Surrogate-model predictions

Within ML-estimated HSE06, B occupying one Si site paired with interstitial F at nearest-neighbour distance in 4H-SiC [P63mc] is found to have a binding energy when E_F lies at the valence band's top of 1.63 eV.

Within ML-predicted HSE06, a nearest-neighbor pair of Hf in place of one Ga atom and an Al_Ga substitution in hexagonal GaN is found to have a charge-conserving binding energy for Al_Ga(0) + Hf_Ga(+1) → Al_Ga–Hf_Ga(+1) of 0.02 eV.

Within ML-HSE06, Cu at a Hf site next to In replacing a Hf atom in monoclinic HfO2 is found to have a pair binding energy at total charge 0 of 0.98 eV.